Approximate values from a learned model for real and hypothetical materials

With ML-r²SCAN+rVV10, we obtain for the molybdenum disilicide (110)/single-layer tin monoxide junction an unrelaxed work of adhesion of 1.3 J/m². With ML-r²SCAN+rVV10, we obtain for the niobium diselenide/single-layer MoSi2N4 junction an unrelaxed work of adhesion of 0.3 J/m². Calculations on the titanium nitride (110)/single-layer MoSSe (Se side down) junction with ML-r²SCAN+rVV10 yield an unrelaxed work of adhesion of 1.1 J/m². With ML-r²SCAN+rVV10, we obtain for monolayer InSe on IrTe2 an unrelaxed work of adhesion of 0.3 J/m². Calculations on the ruthenium(10-11)/single-layer WSSe (S side down) junction with ML-r²SCAN+rVV10 yield an unrelaxed work of adhesion of 1.6 J/m². With ML-r²SCAN+rVV10, we obtain for the zirconium silicon telluride/single-layer zirconium diselenide junction an unrelaxed work of adhesion of 0.3 J/m². With ML-r²SCAN+rVV10, we obtain for the tin(100)/single-layer gallium(II) sulfide junction an unrelaxed work of adhesion of 0.3 J/m². With ML-r²SCAN+rVV10, we obtain for the AuIn2(111)/single-layer palladium disulfide junction an unrelaxed work of adhesion of 0.5 J/m². With ML-r²SCAN+rVV10, we obtain for the molybdenum disilicide (110)/single-layer WSi2N4 junction an unrelaxed work of adhesion of 0.4 J/m². Calculations on monolayer PtSe2 on HfTe2 with ML-r²SCAN+rVV10 yield an unrelaxed work of adhesion of 0.2 J/m². With ML-r²SCAN+rVV10, we obtain for the molybdenum(110)/single-layer phosphorene junction an unrelaxed work of adhesion of 4.8 J/m². With ML-r²SCAN+rVV10, we obtain for monolayer Sb2Te3 on ZrTe2 an unrelaxed work of adhesion of 0.3 J/m². With ML-r²SCAN+rVV10, we obtain for the yttrium(0001)/single-layer hafnium disulfide junction an unrelaxed work of adhesion of 2.6 J/m². Calculations on the Nb2CS2/single-layer phosphorene junction with ML-r²SCAN+rVV10 yield an unrelaxed work of adhesion of 0.3 J/m². Calculations on the Ti3C2Cl2/single-layer hafnium diselenide junction with ML-r²SCAN+rVV10 yield an unrelaxed work of adhesion of 0.2 J/m². Calculations on monolayer GaTe on Ru(11-20) with ML-r²SCAN+rVV10 yield an unrelaxed work of adhesion of 2.3 J/m². With ML-r²SCAN+rVV10, we obtain for monolayer SnO on W(111) an unrelaxed work of adhesion of 2.3 J/m². Calculations on the zirconium carbide (100)/single-layer zirconium disulfide junction with ML-r²SCAN+rVV10 yield an unrelaxed work of adhesion of 0.9 J/m². Calculations on the thallium(0001)/single-layer bismuth oxychloride junction with ML-r²SCAN+rVV10 yield an unrelaxed work of adhesion of 0.3 J/m². Calculations on the zirconium ditelluride/single-layer α-In2Se3 (tetrahedral indium down) junction with ML-r²SCAN+rVV10 yield an unrelaxed work of adhesion of 0.3 J/m². With ML-r²SCAN+rVV10, we obtain for the 1T-TaSe2/single-layer bismuth selenide junction an unrelaxed work of adhesion of 0.3 J/m². With ML-r²SCAN+rVV10, we obtain for monolayer InSe on Pd(111) an unrelaxed work of adhesion of 1.2 J/m². Calculations on the vanadium ditelluride/single-layer antimonene junction with ML-r²SCAN+rVV10 yield an unrelaxed work of adhesion of 0.2 J/m². Calculations on the hafnium(10-10)/single-layer tungsten disulfide junction with ML-r²SCAN+rVV10 yield an unrelaxed work of adhesion of 2.4 J/m².